Estimates, from a fitted model

For each compound: ML-estimated melting temperature T_m [K]; ML-estimated Debye temperature [K]
MgGeP2: 1300 400
Zr2As: 2300 317
Rb3GeTe3: 900 135
Mn2Se: 1400 274
RbAlI4: 600 101
NbNSe: 1700 325
I2O7: 460 275
IrAu: 1800 245